Estimates for ideal, clean interfaces

Calculations on a KH(100)/Ge(111) stack with ML-estimated r2SCAN+rVV10 yield an interfacial work of separation of 0.91 J m⁻².
With ML-estimated r2SCAN+rVV10, we obtain for a Ti₅Si₄(001)/Ca₄Sb₂O(001) stack (remark: this method failed a lab check: work of separation) an interfacial work of separation of 1.58 J m⁻².
With ML-estimated r2SCAN+rVV10, we obtain for a Cs(110)/HoTe(100) stack an interfacial work of separation of 0.44 J m⁻².
Calculations on an Al(100)/Ir₄Si₅(001) stack with ML-estimated r2SCAN+rVV10 yield an interfacial work of separation of 2.86 J m⁻².